Crystal, Symmetry, Theory, Bulk modulus (K) [GPa]
Al4AuPd2, #166, ML-r2SCAN, 135
AsLa4Se3, #139, ML-r2SCAN+rVV10, 75